A fitted model's guesses:

Calculations on the Ca-terminated CaTiO3(010)/Sr(111) interface with ML-r²SCAN+rVV10 with HSE06 band edges yield an n-type SBH of 0.24 eV.
With ML-r²SCAN+rVV10 with HSE06 band edges, we obtain for the ScN(001)/In(101) interface an n-type SBH of -0.38 eV.
With ML-r²SCAN+rVV10 with HSE06 band edges, we obtain for the corundum-structured In2O3(01−12)/TiAl(101) interface an n-type SBH of -0.66 eV.
With ML-r²SCAN+rVV10 with HSE06 band edges, we obtain for the LaAlO3(10−14)/Ga(010) interface an n-type SBH of 1.44 eV.